Calculated results with some random noise added

La2O3 [P-3m1], B_int carrying total charge -1, hexagonal, unpaired electrons: 2
functional: approximate r2SCAN
remark: If the spin changes on the way, to 0 unpaired electrons, the barrier in r2SCAN could be as low as 1.32 eV; If the spin changes on the way, to 0 unpaired electrons, the barrier in HSE06 could be as low as 1.39 eV
migration energy (within the (0 0 1) plane): 1.77 eV

Si2N2O [Cmc21], Cl interstitial carrying total charge -1, orthorhombic
functional: approximate r2SCAN
migration barrier (along [0 0 1]): 0.33 eV

SiO2 [P3221], interstitial Hf atom, q = +4, α-quartz
functional: approximate r2SCAN
remark: r2SCAN's barrier changed by +0.37 eV from the smaller supercell to the larger, so it may not be converged in the cell's size
long-range migration barrier (along [0 0 1]): 1.12 eV

monoclinic HfO2, interstitial Ru atoms with charge +1, unpaired electrons: 1
functional: approximate r2SCAN
kinetic barrier to long-range diffusion (within the (1 0 0) plane): 3.18 eV

GaAs [F-43m], Be on interstitial sites in the +2 charge state, zinc-blende
functional: approximate HSE06
kinetic barrier to long-range diffusion (in all three dimensions): 0.36 eV

4H-SiC, Au atom at an interstitial site, q = -1
functional: approximate HSE06
migration barrier (within the (0 0 1) plane): 1.6 eV

bulk hexagonal BN, interstitial Ni atom, q = 0
functional: approximate r2SCAN
energy barrier for diffusion (excluding formation) (within the (0 0 1) plane): 0.08 eV

Rh [Fm-3m], substitutional Ta on the Rh sublattice diffusing with a Rh vacancy, fcc
functional: approximate r2SCAN
rate-limiting migration barrier (in all three dimensions): 1.92 eV